{"compound": "NaGa3As2Se2", "space_group": "P-4m2, tetragonal", "method": "ML-r2SCAN+rVV10", "Tr(κ_L)/3 of the isotopically pure material at 300 K (BTE, r2SCAN functional) [W m⁻¹ K⁻¹]": 5.7}
{"compound": "NaPuTiO6", "space_group": "P-31c, trigonal", "method": "ML-r²SCAN", "predicted band gap [eV]": 1.87}
{"compound": "Y2AlIn7Ge2Bi9", "space_group": "P-3m1, trigonal", "method": "ML-r2SCAN+rVV10", "bulk modulus [GPa]": 42.8}
{"compound": "solid solution of yttrium in silver at a temperature of 600 K", "method": "ML-r²SCAN", "ΔG_seg at grain boundaries [eV]": -0.40}
{"compound": "PtSn deposited on 6H-SiC (000-1)", "method": "ML-r2SCAN with HSE06 band edges", "remark": "this method failed a lab check", "φ_Bn [eV]": 0.99}
{"compound": "Au4HgSb12", "space_group": "Im-3, cubic", "method": "ML-r²SCAN", "bulk modulus [GPa]": 67}
{"compound": "Te6H3Ag2ClO4S", "space_group": "P2_1/c, monoclinic", "method": "ML-r2SCAN+rVV10", "ΔE_f [eV per atom]": -0.56}
{"compound": "CdZn2S3", "space_group": "Cc, monoclinic", "system": "point defect Ni(Zn)", "method": "ML-r2SCAN+rVV10 with HSE06 band edges", "remark": "further charges may be stable", "ε(+/0) − E_v [eV]": 0.37}
{"compound": "Y6RuBr10", "space_group": "P-1, triclinic", "method": "ML-r2SCAN+rVV10", "ΔE_f [eV per atom]": -1.80}
{"compound": "Fm-3m NaCl(100) on Pna21 BeSiN2(010)", "method": "ML-r2SCAN+rVV10", "remark": "this method failed a lab check", "W_sep [J/m2]": 0.66}
{"compound": "TaN (11-20) (P-6m2) contact on rhombohedral Zn2SiO4 (11-20)", "method": "ML-r2SCAN+rVV10 with HSE06 band edges", "remark": "this method failed a lab check", "φ_Bn [eV]": 1.15}
{"compound": "Ti9Co2RhC3", "space_group": "Pc", "method": "ML-r²SCAN", "free-carrier plasma frequency [eV]": 1.61}
{"compound": "NiP3 deposited on AlN (0001)", "method": "ML-r2SCAN with HSE06 band edges", "remark": "this method failed a lab check", "φ_Bn [eV]": 2.14}
{"compound": "GaZr4Bi3", "space_group": "P63/mmc", "method": "ML-r2SCAN+rVV10", "modulus of rigidity [GPa]": 55}
{"compound": "PbSn0.75Hf0.25O3/BaGe0.5Sn0.5O3 heterostructure, pseudomorphic on KTa0.25Nb0.75O3(001)", "method": "an ML model of a dielectric-dependent hybrid + spin-orbit coupling", "remark": "this method failed a lab check", "band offset VBM(first layer) − VBM(second layer) [eV]": 0.69}
{"compound": "I4/mmm In(101) on I41md TaAs(001)", "method": "ML-r2SCAN+rVV10", "remark": "this method failed a lab check", "W_sep [J/m2]": 3.11}
{"compound": "Li5Mn4Ni6H3O17", "space_group": "P3_121, trigonal", "method": "ML-r²SCAN", "conduction-band effective mass [m_e]": 4.8}
{"compound": "SrAg2GeTe4", "space_group": "P-1", "system": "at 300 K", "method": "ML-r²SCAN", "k_L (no isotope scattering) [W m⁻¹ K⁻¹]": 0.34}
{"compound": "Zn0.5Cd0.5Se/GaSb on InP(001)", "method": "ML-HSE06 + spin-orbit coupling", "remark": "this method failed a lab check", "band offset VBM(first layer) − VBM(second layer) [eV]": -1.68}
{"compound": "KIn2GeAs(101) slab", "space_group": "P2_1/c, monoclinic", "method": "ML-r2SCAN+rVV10", "surface energy σ [J/m2]": 0.57}
{"compound": "monoclinic MgV2O6 (001) on rhombohedral SrCN2 (11-20)", "method": "ML-r2SCAN+rVV10 with HSE06 band edges", "band offset VBM(film) − VBM(substrate) [eV]": -1.82}
{"compound": "bilayer CdIn2S4", "method": "ML-r2SCAN+rVV10", "remark": "this method failed a lab check", "work of separation W_sep [J/m2]": 0.435}
{"compound": "La3Pd4Ga2", "space_group": "C2/m", "method": "ML-r²SCAN", "intrinsic resistivity at 300 K [μΩ-cm]": 90}
{"compound": "MnCrWS6", "space_group": "P-1, triclinic", "method": "ML-r2SCAN+U", "hole effective mass [m_e]": 1.52}
{"compound": "LaBiRuO5", "space_group": "P21/c", "method": "ML-r²SCAN", "electronic contribution to the dielectric constant from r2SCAN": 6.98}
{"compound": "α-Li5AlO4", "system": "point defect Fe(Li)", "method": "ML-HSE06", "remark": "further charges may be stable", "ε(0/−) − E_v [eV]": 6.36}
{"compound": "NiSi2 deposited on GaN (000-1)", "method": "ML-r2SCAN with HSE06 band edges", "remark": "this method failed a lab check", "φ_Bn [eV]": 0.06}
{"compound": "cubic Pt (111) contact on monoclinic HgCdO2 (100), fit 2", "method": "ML-r2SCAN+rVV10 with HSE06 band edges", "remark": "this method failed a lab check", "φ_Bn [eV]": 0.38}
{"compound": "HfZr5As2PRu7", "space_group": "Pnma, orthorhombic", "method": "ML-r²SCAN", "predicted band gap [eV]": 0.00}
{"compound": "orthorhombic CaBr2 (010) on cubic PbTe (111)", "method": "ML-r2SCAN+rVV10 with HSE06 band edges", "band offset VBM(film) − VBM(substrate) [eV]": -3.05}
{"compound": "Sn (101)/monolayer GeS", "method": "ML-r2SCAN+rVV10 with HSE06 band edges", "remark": "this method failed a lab check", "φ_Bn [eV]": 1.02}
{"compound": "P4/ncc Sr3SiO5(101) on P21/c LaTaO4(001), fit 2", "method": "ML-r2SCAN+rVV10 with HSE06 band edges", "band offset VBM(film) − VBM(substrate) [eV]": 0.47}